A fitted model's guesses for known or invented materials.

formula  symmetry  method  direction-averaged phonon thermal conductivity of the isotopically pure crystal at 300 K from the Boltzmann transport equation with r2SCAN [W m⁻¹ K⁻¹]
Tb<sub>2</sub>CaSe<sub>4</sub>  Pnma  ML-r2SCAN+rVV10  1.88